Properties predicted by machine learning (not calculations).

According to ML-r²SCAN with spin–orbit coupling, rhombohedral K2PbTe3O12 in R-3m has a r2SCAN band gap with spin-orbit coupling of 1.49 eV.
At the ML-r²SCAN with spin–orbit coupling level, monoclinic Fr3NpO4(O2) in P2_1/c shows a r2SCAN band gap with spin-orbit coupling of 0.74 eV.
According to ML-r²SCAN with spin–orbit coupling, triclinic C10H7BrN2S2 in P-1 has a r2SCAN band gap with spin-orbit coupling of 2.70 eV.
According to ML-r²SCAN with spin–orbit coupling, K2CaCd2O4 in C2/m has a r2SCAN band gap with spin-orbit coupling of 1.76 eV.